Predictions of a model fitted to DFT for materials that may not exist.

[ML-r²SCAN+SOC] Er2O6W (space group Immm) (remark: 4f levels left out): r2SCAN gap with the coupling = 3.02 eV
[ML-r²SCAN+SOC] GeHfHgO5 (space group C2/c): r2SCAN gap with the coupling = 2.46 eV
[ML-r²SCAN+SOC] Cs2Li2Te4Zr (space group C222): r2SCAN gap with the coupling = 1.90 eV
[ML-r²SCAN+SOC] Cl2O2Zn (space group C2/m): r2SCAN gap with the coupling = 3.45 eV
[ML-r²SCAN+SOC] Ge13H20I2O5 (space group P1): r2SCAN gap with the coupling = 2.77 eV
[ML-r²SCAN+SOC] SrScO2I (space group Cmcm): r2SCAN gap with the coupling = 3.75 eV
[ML-r²SCAN+SOC] S2SbTl (space group P2_1/c): r2SCAN gap with the coupling = 1.44 eV
[ML-r²SCAN+SOC] LiO2Y (space group R-3m): r2SCAN gap with the coupling = 4.98 eV
[ML-r²SCAN+SOC] AsH2InSr (space group Cmcm): r2SCAN gap with the coupling = 1.06 eV
[ML-r²SCAN+SOC] AlLiMo2O8 (space group C2/c): r2SCAN gap with the coupling = 3.89 eV
[ML-r²SCAN+SOC] Bi6O10RaSc2Sr15 (space group P-1): r2SCAN gap with the coupling = 0.98 eV
[ML-r²SCAN+SOC] Au3F12K2Na (space group P2_1): r2SCAN gap with the coupling = 2.69 eV
[ML-r²SCAN+SOC] AgBiCs2F6 (space group Fm-3m): r2SCAN gap with the coupling = 2.71 eV
[ML-r²SCAN+SOC] FrO8PaV2 (space group P-3m1): r2SCAN gap with the coupling = 3.36 eV
[ML-r²SCAN+SOC] Ba3Y2O5Cl2 (space group I4/mmm): r2SCAN gap with the coupling = 4.22 eV
[ML-r²SCAN+SOC] H6HfN2Se4 (space group P2_1): r2SCAN gap with the coupling = 1.75 eV